Q: What does ML-HSE give for Ge2TaO6 (#7)?
A: The estimated bandgap energy is 3.26 eV.

Task: estimate the ML-G0W0 with spin-orbit coupling result for Al2ZnGa2Te7 (#82).
Answer: estimated bandgap energy 2.04 eV

Task: estimate the ML-HSE result for KNaScNiO6 (#2).
Answer: estimated bandgap energy 2.14 eV

Task: estimate the ML-GW (G₀W₀@HSE06) result for Ca3Cu2PbS6 (#2).
Answer: estimated bandgap energy 1.80 eV

Task: estimate the ML-HSE result for ZnPd3O7 (#2).
Answer: estimated bandgap energy 2.24 eV

Task: estimate the ML-HSE result for TmAgTe2 (#109) (remark: 4f levels left out).
Answer: estimated bandgap energy 1.13 eV

Task: estimate the ML-DD-r2SCANH with spin-orbit coupling result for Y3TlGeSe7 (#173).
Answer: estimated bandgap energy 2.21 eV

Task: estimate the ML-HSE result for NaFeB2O5 (#2).
Answer: estimated bandgap energy 3.80 eV

Task: estimate the ML-HSE result for Ca2InTiSe5 (C2/c).
Answer: estimated bandgap energy 1.55 eV

Task: estimate the ML-HSE result for Mn2Ni3AuN2 (#123).
Answer: estimated bandgap energy 0.00 eV

Task: estimate the ML-HSE result for Mg6Be4ZnTe8Se3 (#147).
Answer: estimated bandgap energy 2.55 eV

Q: What does ML-GW (G₀W₀@r2SCAN) give for GdAlInF9 (#225)?
A: The estimated bandgap energy is 10.60 eV.

Task: estimate the ML-PBE0 result for KBi2O2N (#164).
Answer: estimated bandgap energy 2.55 eV

Task: estimate the ML-HSE result for Ti2CrGa2Te8 (#12).
Answer: estimated bandgap energy 0.00 eV

Q: What does ML-HSE give for La3O4F (#2)?
A: The estimated bandgap energy is 5.36 eV.

Task: estimate the ML-HSE result for BaZrBi2 (#166).
Answer: estimated bandgap energy 0.00 eV